Approximate values: calculated results with some random noise added.

What does approximate HSE give for the binding energy (positive if they attract) (between neutral defects) of Mg on Hf's site next to Y on Zr's site in HfZrO4 (Pc, an ordered alloy) (remark: the host may rearrange around Mg_Hf–Y_Zr(0); the host may rearrange around Mg_Hf(0))? about 0.69 eV.
For the CrB<sub>4</sub>(100)/YOF(0001) interface (remark: this method failed a lab check: a barrier's change between two metals on one substrate), we find the approximate r²SCAN+rVV10 with HSE06 band edges electron barrier to be 2.06 eV.
When the (Li<sub>Zn</sub> + Li<sub>Zn</sub>) complex in zincblende zinc selenide (No. 216) is treated with approximate HSE, the binding energy (positive if they attract) (between neutral defects) is -0.12 eV.
Within the approximate r²SCAN approximation, the upper bound on the migration barrier (in all three dimensions) for Ag<sub>i</sub> migration in gallium nitride (GaN) (No. 186, wurtzite, q = +1) takes the value about 0.6 eV.
Density functional theory with approximate r²SCAN puts the vacancy formation energy for vacancy-assisted diffusion of substitutional Zn on Cu sites in copper (Cu) (No. 225, fcc) at about 1.31 eV.
With the approximate r²SCAN with HSE06 band edges functional, the hole barrier for NiSi<sub>2</sub> on CdSe(000-1) (remark: this method failed a lab check: a barrier's change between two contacts on one III–V crystal; this method failed a lab check: a barrier's change between two nitrides or other such compounds on Si or Ge) works out to about 1.12 eV.
For an interfacial P_Ge or P_Si defect in the Si<sub>0.5</sub>Ge<sub>0.5</sub>/Si(001) heterostructure (0.84×10¹⁴ cm⁻²) (remark: the alloy is an ordered stand-in), the segregation energy (from the interior of Si0.5Ge0.5) expected from approximate r²SCAN is about -0.06 eV.
[approximate HSE06 (VASP, unrelaxed, k points: 2)] The shift of the electron barrier for sample 2 of the Si/amorphous Ti<sub>0.62</sub>Si<sub>0.38</sub> junction with Si replaced by As at site 11 of the film (neighbour shell of 6 Ti and 2 Si) is 0.2 eV.
In approximate r²SCAN, the energy relative to the main interface site (in place of Si, in the second atomic layer of Si) associated with In in place of Ge or Si at the interface of Ge on Si(111) (1.95×10¹⁴ per cm²) is 0.34 eV.
